Predictions of a model fitted to DFT for possibly hypothetical materials:

When trigonal SrCa₅Te₆ (P3̄) is calculated with ML-r²SCAN, the effective mass (holes) is 0.60 mₑ. When Ra5Sb3O (I4/mcm) is calculated with ML-r²SCAN+rVV10, the effective mass (holes) is 1.01 mₑ. We ran ML-r²SCAN+rVV10 on orthorhombic Ba₄Ag₄Si₂Te₉ (Pbam) and found that its effective mass (holes) is 0.65 mₑ. We ran ML-r²SCAN+rVV10 on AgHgH2C4O4 (P1) and found that its effective mass (holes) is 3.3 mₑ. When anti-bixbyite Be₃P₂ is calculated with ML-r²SCAN, the effective mass (holes) is 0.41 mₑ. We ran ML-r²SCAN on tetragonal Cs₂BeBi₂Mo₂O₁₀ (I4̄) and found that its effective mass (holes) is 5.4 mₑ. We ran ML-r²SCAN on triclinic CuSi₂O₅ (P1̄) and found that its effective mass (holes) is 13.6 mₑ. When triclinic C₁₀H₁₀N₂O₃ (P1̄) is calculated with ML-r²SCAN+rVV10, the effective mass (holes) is 7.7 mₑ. We ran ML-r²SCAN on Na2InSnF13 (R3) and found that its effective mass (holes) is 31.4 mₑ. We ran ML-r²SCAN on orthorhombic Sr₃WO₅Cl₂ (Pnma) and found that its effective mass (holes) is 4.5 mₑ. When Bi4In9Ga3S24 (Pm) is calculated with ML-r²SCAN+rVV10, the effective mass (holes) is 2.68 mₑ. We ran ML-r²SCAN on monoclinic Rb₃DyAlO₆ (P2₁) and found that its effective mass (holes) is 8.7 mₑ. When rhombohedral AcIn₂CrO₆ (R3) is calculated with ML-r²SCAN+U, the effective mass (holes) is 6.1 mₑ. When tetragonal Ca₃Mn₂O₈ (I4̄m2) is calculated with ML-r²SCAN+U, the effective mass (holes) is 6.0 mₑ. We ran ML-r²SCAN+rVV10 on triclinic KTb₂AgBr₄Cl₄ (P1̄) and found that its effective mass (holes) is 4.5 mₑ. When cubic Pb₂MnWO₆ (Fm3̄m) is calculated with ML-r²SCAN+U, the effective mass (holes) is 2.53 mₑ. When Cu5FeAlRh5O13 (P3m1) is calculated with ML-r²SCAN+U, the effective mass (holes) is 5.9 mₑ. When monoclinic C₈H₁₈N₃S₃V (P2₁) is calculated with ML-r²SCAN+rVV10, the effective mass (holes) is 8.8 mₑ. We ran ML-r²SCAN on triclinic K₃GeBS₅ (P1̄) and found that its effective mass (holes) is 4.8 mₑ. When trigonal KMnHTe (P3m1) is calculated with ML-r²SCAN+rVV10, the effective mass (holes) is 1.68 mₑ. We ran ML-r²SCAN+rVV10 on monoclinic Na₄YZn₃Br₁₃ (P2/m) and found that its effective mass (holes) is 3.2 mₑ. When monoclinic CsTiSnBr₆ (C2) is calculated with ML-r²SCAN+U+rVV10, the effective mass (holes) is 6.6 mₑ. We ran ML-r²SCAN+rVV10 on triclinic Ge₁₆H₂₀MgN₈O₆ (P1̄) and found that its effective mass (holes) is 3.7 mₑ. We ran ML-r²SCAN+rVV10 on C4H10O6Zn (C2/c) and found that its effective mass (holes) is 10.5 mₑ. When AlTiV2O6 (R3) is calculated with ML-r²SCAN+U, the effective mass (holes) is 8.6 mₑ. We ran ML-r²SCAN+rVV10 on monoclinic K₃Hf₂Tl₃TcTe₉ (Cm) and found that its effective mass (holes) is 0.69 mₑ. We ran ML-r²SCAN+U on rhombohedral GdOsO₄ (R3̄m) and found that its effective mass (holes) is 2.35 mₑ. We ran ML-r²SCAN+rVV10 on tetragonal LiBrO₂ (P4₂/ncm) and found that its effective mass (holes) is 2.34 mₑ. When orthorhombic Cu₄SnO₄ (Immm) is calculated with ML-r²SCAN+rVV10, the effective mass (holes) is 2.29 mₑ. When monoclinic C₁₂H₉BrClIr₃O₃ (Cc) is calculated with ML-r²SCAN+rVV10, the effective mass (holes) is 9.3 mₑ. When orthorhombic ZnNiPdO₄ (Imma) is calculated with ML-r²SCAN+U, the effective mass (holes) is 2.13 mₑ. When cubic Ba₂HoPaO₆ (Fm3̄m) is calculated with ML-r²SCAN, the effective mass (holes) is 1.37 mₑ.